InGa5 (space group P21/m) / ML-DFT-r2SCAN / reflectance at the dip minimum 77.3 %
monoclinic Ba2PbTe4Y (space group P2/m) / ML-r²SCAN+rVV10 / N(E_F) with SOC 0.286 per eV per atom
Pd2Si(0001)/Cu3TaSe4(110) interface / ML-r²SCAN+rVV10 with HSE06 band edges (remark: this method failed a lab check) / hole barrier height 1.17 eV
LaRu2Zn9 (space group I41/amd) / ML-DFT-r2SCAN / ρλ 22.3 ×10⁻¹⁶ Ω m²
trigonal CaSb2Zn2 (space group P-3m1) / ML-DFT-r2SCAN / hole polaron binding energy 8.5 meV
triclinic Fe14HfMn (space group P-1) / ML-DFT-r2SCAN / cohesive energy E_c 4.69 eV atom⁻¹
orthorhombic Ni5PdSi2 (space group Pbam) / ML-DFT-r2SCAN / crystallographic density D_x 8.56 g/cm^3
tetragonal FeO6PtTl (space group P42nm) / ML-DFT-HSE06 / sub-gap reflectivity R 0.335
orthorhombic SbSi14Sn (space group Amm2) / ML-DFT-r2SCAN / cohesive energy E_c 4.28 eV atom⁻¹
monoclinic CuF4Li (space group C2/m) / ML-r²SCAN shifted to the HSE06 gap / birefringence at 589 nm 0.36
ThZr7TiAl2Se8 (space group Pmm2) / ML-DFT-r2SCAN / volume per atom 20.9 Å^3/atom
tetragonal Ba7CaO16Ti4 (space group I4/mmm), temperature: 300 K / ML-DFT-r2SCAN / Γ_4ph as a percentage of Γ_total for heat-carrying phonons 8.2
monoclinic KO8P2V (space group P21/c) / ML-r²SCAN shifted to the HSE06 gap / reciprocal dispersive power 14.3
monoclinic AgGdMg5Sc3 (space group C2/m) / ML-DFT-r2SCAN / reflectance (λ = 450 nm) 52.2 %
tetragonal La3N4Nb2P2 (space group I4/mmm) / ML-DFT-r2SCAN / interband imaginary permittivity ε″ at 0.75 eV 0.98
tetragonal AgGeInTe4 (space group I-4), Mg-for-In substitution / ML-r²SCAN+rVV10 with HSE06 band edges (remark: further charges may be stable) / acceptor level (0/-) below E_c 1.31 eV